Estimates from a network trained on simulations for materials that may not exist:

* Cu4SiTiZnZr in P4/nmm, tetragonal: ML-r2SCAN unscreened plasma energy of free electrons 3.96 eV
* TaPd3H in P-3m1: ML-r2SCAN isochoric specific heat at 298 K 0.210 J/(g K)
* CaPb3Se4 in Pm-3m, cubic: ML-r2SCAN+rVV10 and PBEsol ionic permittivity 100
* O12Pd2PtTi4Zn in P-1, triclinic: ML-r2SCAN cohesive energy 5.70 eV/atom
* Ag3GaLa2 in Cm, monoclinic: ML-r2SCAN absorption of a small sphere in water (700 to 1350 nm) 5.18 μm²/μm³
* Ca3HfO9Y2 in C2, monoclinic: ML-r2SCAN+U and HSE06 total infrared intensity 11084 km/mol
* In0.125Al0.875As0.3125P0.6875–AlGaAs (18.75% Al) heterointerface on Si0.21875Ge0.78125(110): ML-HSE06 with spin–orbit coupling estimated first layer's gap 2.08 eV
* WO3(001) [P4/nmm]/Ag2WS4(001) [I-42m] interface: ML-r2SCAN+rVV10 shortest distance across 2.80 Å